A fitted model's guesses for materials that may not exist:

With ML-r2SCAN meta-GGA, we obtain for amorphous SiO2/HfO2 with an oxide layer of 50% Cs and 50% Sn (remark: a learned potential made the glass; this method failed a lab check; the HfO2 is largely crystalline) a threshold-voltage change (ΔVTH) of -1.172 V.

Calculations on the amorphous SiO2/HfO2 interface modified by an oxide layer of 50 at.% Lu and 50 at.% Pm on a cation basis with ML-r2SCAN meta-GGA (remark: a learned potential made the glass; this method failed a lab check; the HfO2 is largely crystalline) yield a threshold-voltage change (ΔVTH) of -0.399 V.

With ML-r2SCAN meta-GGA, we obtain for the amorphous SiO2/HfO2 interface modified by an oxide layer of 75 at.% V and 25 at.% Te on a cation basis (remark: a learned potential made the glass; this method failed a lab check; the HfO2 is largely crystalline) a threshold-voltage change (ΔVTH) of -0.474 V.

Calculations on the amorphous SiO2/HfO2 interface modified by an oxide layer of 75 at.% Ge and 25 at.% Pm on a cation basis with ML-r2SCAN meta-GGA (remark: a learned potential made the glass; this method failed a lab check; the HfO2 is largely crystalline) yield a threshold-voltage change (ΔVTH) of -0.183 V.

Calculations on amorphous SiO2/HfO2 with an oxide layer of 75% Li and 25% Yb with ML-r2SCAN meta-GGA (remark: a learned potential made the glass; this method failed a lab check; the HfO2 is largely crystalline) yield a threshold-voltage change (ΔVTH) of -0.759 V.

Calculations on amorphous SiO2/HfO2 with an oxide layer of 75% Na and 25% Sr with ML-r2SCAN meta-GGA (remark: a learned potential made the glass; this method failed a lab check; the HfO2 is largely crystalline) yield a threshold-voltage change (ΔVTH) of -1.528 V.

With ML-r2SCAN meta-GGA, we obtain for the a-SiO2/a-HfO2 interface with TaO_x interlayer (Ta dose 3.6×10¹⁴ cm⁻²) (remark: a learned potential made the glass; this method failed a lab check; the HfO2 is largely crystalline) a threshold-voltage change (ΔVTH) of -0.220 V.

Calculations on the amorphous SiO2/HfO2 interface modified by an oxide layer of 75 at.% Bi and 25 at.% Dy on a cation basis with ML-r2SCAN meta-GGA (remark: a learned potential made the glass; this method failed a lab check; the HfO2 is largely crystalline) yield a threshold-voltage change (ΔVTH) of -0.648 V.

Calculations on the amorphous SiO2/HfO2 interface modified by an oxide layer of 50 at.% La and 50 at.% Pm on a cation basis with ML-r2SCAN meta-GGA (remark: a learned potential made the glass; this method failed a lab check; the HfO2 is largely crystalline) yield a threshold-voltage change (ΔVTH) of -0.608 V.

Calculations on the amorphous SiO2/HfO2 interface modified by an oxide layer of 75 at.% Nb and 25 at.% Be on a cation basis with ML-r2SCAN meta-GGA (remark: a learned potential made the glass; this method failed a lab check; the HfO2 is largely crystalline) yield a threshold-voltage change (ΔVTH) of -0.119 V.

With ML-r2SCAN meta-GGA, we obtain for the amorphous SiO2/HfO2 interface modified by an oxide layer of 75 at.% Sc and 25 at.% Sr on a cation basis (remark: a learned potential made the glass; this method failed a lab check; the HfO2 is largely crystalline) a threshold-voltage change (ΔVTH) of -0.453 V.

With ML-r2SCAN meta-GGA, we obtain for the amorphous SiO2/HfO2 interface modified by an oxide layer of 50 at.% Lu and 50 at.% Te on a cation basis (remark: a learned potential made the glass; this method failed a lab check; the HfO2 is largely crystalline) a threshold-voltage change (ΔVTH) of -0.436 V.

Calculations on the amorphous SiO2/HfO2 interface modified by an oxide layer of 75 at.% Cs and 25 at.% Dy on a cation basis with ML-r2SCAN meta-GGA (remark: a learned potential made the glass; this method failed a lab check; the HfO2 is largely crystalline) yield a threshold-voltage change (ΔVTH) of -1.769 V.

Calculations on the amorphous SiO2/HfO2 interface modified by an oxide layer of 50 at.% Te and 50 at.% La on a cation basis with ML-r2SCAN meta-GGA (remark: a learned potential made the glass; this method failed a lab check; the HfO2 is largely crystalline) yield a threshold-voltage change (ΔVTH) of -0.630 V.

Calculations on SiO2/HfO2 (amorphous, oxide dipole layer with Nd/Yb = 50/50, Nd + Yb dose: 3.6×10¹⁴ atoms/cm²) with ML-r2SCAN meta-GGA (remark: a learned potential made the glass; this method failed a lab check; the HfO2 is largely crystalline) yield a threshold-voltage change (ΔVTH) of -0.430 V.

Calculations on amorphous SiO2/HfO2 with an oxide layer of 75% Cs and 25% P with ML-r2SCAN meta-GGA (remark: a learned potential made the glass; this method failed a lab check; the HfO2 is largely crystalline) yield a threshold-voltage change (ΔVTH) of -1.812 V.

With ML-r2SCAN meta-GGA, we obtain for the amorphous SiO2/HfO2 interface modified by an oxide layer of 75 at.% Be and 25 at.% Ce on a cation basis (remark: a learned potential made the glass; this method failed a lab check; the HfO2 is largely crystalline) a threshold-voltage change (ΔVTH) of -0.150 V.

Calculations on the amorphous SiO2/HfO2 interface modified by an oxide layer of 75 at.% Al and 25 at.% Ti on a cation basis with ML-r2SCAN meta-GGA (remark: a learned potential made the glass; this method failed a lab check; the HfO2 is largely crystalline) yield a threshold-voltage change (ΔVTH) of 0.170 V.

Calculations on the amorphous SiO2/HfO2 interface modified by an oxide layer of 75 at.% Zr and 25 at.% La on a cation basis with ML-r2SCAN meta-GGA (remark: a learned potential made the glass; this method failed a lab check; the HfO2 is largely crystalline) yield a threshold-voltage change (ΔVTH) of -0.257 V.

Calculations on the amorphous SiO2/HfO2 interface modified by an oxide layer of 50 at.% C and 50 at.% Ca on a cation basis with ML-r2SCAN meta-GGA (remark: a learned potential made the glass; this method failed a lab check; the HfO2 is largely crystalline) yield a threshold-voltage change (ΔVTH) of -0.766 V.

Calculations on the amorphous SiO2/HfO2 interface modified by an oxide layer of 75 at.% P and 25 at.% Ba on a cation basis with ML-r2SCAN meta-GGA (remark: a learned potential made the glass; this method failed a lab check; the HfO2 is largely crystalline) yield a threshold-voltage change (ΔVTH) of -0.749 V.

Calculations on amorphous SiO2/HfO2 with an oxide layer of Tb with ML-r2SCAN meta-GGA (remark: a learned potential made the glass; this method failed a lab check; the HfO2 is largely crystalline) yield a threshold-voltage change (ΔVTH) of -0.410 V.

Calculations on the amorphous SiO2/HfO2 interface modified by an oxide layer of 75 at.% V and 25 at.% Nb on a cation basis with ML-r2SCAN meta-GGA (remark: a learned potential made the glass; this method failed a lab check; the HfO2 is largely crystalline) yield a threshold-voltage change (ΔVTH) of -0.245 V.

With ML-r2SCAN meta-GGA, we obtain for the amorphous SiO2/HfO2 interface modified by an oxide layer of 75 at.% Li and 25 at.% U on a cation basis (remark: a learned potential made the glass; this method failed a lab check; the HfO2 is largely crystalline) a threshold-voltage change (ΔVTH) of -0.778 V.

Calculations on amorphous SiO2/HfO2 with an oxide layer of 75% Ac and 25% Pb with ML-r2SCAN meta-GGA (remark: a learned potential made the glass; this method failed a lab check; the HfO2 is largely crystalline) yield a threshold-voltage change (ΔVTH) of -0.758 V.

With ML-r2SCAN meta-GGA, we obtain for the amorphous SiO2/HfO2 interface modified by an oxide layer of 50 at.% Mg and 50 at.% Pm on a cation basis (remark: a learned potential made the glass; this method failed a lab check; the HfO2 is largely crystalline) a threshold-voltage change (ΔVTH) of -0.460 V.

Calculations on the amorphous SiO2/HfO2 interface modified by an oxide layer of 75 at.% V and 25 at.% Tl on a cation basis with ML-r2SCAN meta-GGA (remark: a learned potential made the glass; this method failed a lab check; the HfO2 is largely crystalline) yield a threshold-voltage change (ΔVTH) of -0.515 V.

With ML-r2SCAN meta-GGA, we obtain for the a-SiO2/a-HfO2 interface with AlO_x interlayer (Al dose 10.9×10¹⁴ cm⁻²) (remark: a learned potential made the glass; this method failed a lab check; the HfO2 is largely crystalline) a threshold-voltage change (ΔVTH) of 0.200 V.

Calculations on amorphous SiO2/HfO2 with an oxide layer of 75% Ba and 25% Al with ML-r2SCAN meta-GGA (remark: a learned potential made the glass; this method failed a lab check; the HfO2 is largely crystalline) yield a threshold-voltage change (ΔVTH) of -1.076 V.

Calculations on the amorphous SiO2/HfO2 interface modified by an oxide layer of 75 at.% B and 25 at.% W on a cation basis with ML-r2SCAN meta-GGA (remark: a learned potential made the glass; this method failed a lab check; the HfO2 is largely crystalline) yield a threshold-voltage change (ΔVTH) of -0.197 V.

With ML-r2SCAN meta-GGA, we obtain for the amorphous SiO2/HfO2 interface modified by an oxide layer of 50 at.% Lu and 50 at.% Tl on a cation basis (remark: a learned potential made the glass; this method failed a lab check; the HfO2 is largely crystalline) a threshold-voltage change (ΔVTH) of -0.742 V.

With ML-r2SCAN meta-GGA, we obtain for the amorphous SiO2/HfO2 interface modified by an oxide layer of 75 at.% Be and 25 at.% Pa on a cation basis (remark: a learned potential made the glass; this method failed a lab check; the HfO2 is largely crystalline) a threshold-voltage change (ΔVTH) of 0.049 V.